Estimated by a model fitted to DFT

monoclinic ZrO2, substitutional F on the O site paired with one Zr atom in an interstitial position at nearest-neighbour distance by surrogate HSE06 (remark: shallow levels aren't counted) → +5/+4 thermodynamic level (from VBM) 2.94 eV
Hf0.5Zr0.5O2 in hafnia's polar orthorhombic form, with Hf and Zr in alternate (001) planes, Ga at an O site beside Ag replacing a Zr atom by ML-estimated HSE06 (remark: shallow levels aren't counted) → energy of the 0/-2 transition above the valence band top 3.49 eV
β-Ga2O3 [C2/m], single Mo atom replacing Ga and one Mg atom in place of a host Ga atom on neighbouring sites by estimated HSE06 (remark: shallow levels aren't counted) → transition level above valence band (+2/+1) 1.73 eV
m-HfO2, S_O substitutional defect directly beside a single Fe interstitial by ML-HSE06 (remark: shallow levels aren't counted) → ε(+8/+7) referenced to the valence band edge 0.27 eV